Neural-network predictions for possibly hypothetical materials.

compound; symmetry; method; h⁺ polaron binding energy [meV]
CaMg3Se4; Cmmm, orthorhombic; ML-r²SCAN+rVV10 and r²SCAN; 76
K2NiPb6Se7S; Cm; ML-r²SCAN+rVV10 and r²SCAN; 30
Ga5GeLa3O14; P3, trigonal; ML-r²SCAN+U; 356
ordered MgSe0.2Te0.8; I4/mmm, tetragonal; ML-r²SCAN; 54
As2NO; C2/m, monoclinic; ML-r²SCAN+rVV10 and r²SCAN; 44
B2Ba2O6Zn; R-3m, rhombohedral; ML-r²SCAN; 258
ScOCl; P1; ML-r²SCAN+rVV10 and r²SCAN; 268
Ag2S4SnSr; I222, orthorhombic; ML-r²SCAN; 32
Nb2O8W; Pmmn, orthorhombic; ML-r²SCAN; 352
Be2MgSe3; Pc, monoclinic; ML-r²SCAN+rVV10 and r²SCAN; 52
BeSb2Sn; I-42d, tetragonal; ML-r²SCAN+rVV10 and r²SCAN; 1.47
Au3NiH4; Cmcm; ML-r²SCAN; 15.4
CuGaMg2Te4; I-42m, tetragonal; ML-r²SCAN+rVV10 and r²SCAN; 15.4
BiS6Sc3; P21/m, monoclinic; ML-r²SCAN; 60
Br3P; C2/m, monoclinic; ML-r²SCAN+rVV10 and r²SCAN; 68
AlBeS7Sc3; P63, hexagonal; ML-r²SCAN; 61
AgIr3S7Sn; P63, hexagonal; ML-r²SCAN; 7.7
In2Se6Zn3; R3, rhombohedral; ML-r²SCAN+rVV10 and r²SCAN; 28
Al5La3O12 garnet; -; ML-r²SCAN; 312
ordered Ba0.75Ca0.25O; Cmmm, orthorhombic; ML-r²SCAN+rVV10 and r²SCAN; 247
Sc(RuS3)F; P1; ML-r²SCAN; 46
Ga5Lu3O12 garnet; -; ML-r²SCAN; 383
Ca2O4Ru; Pbam, orthorhombic; ML-r²SCAN; 207
Br11Gd2SiTl3; I4mm, tetragonal; ML-r²SCAN+rVV10 and r²SCAN; 78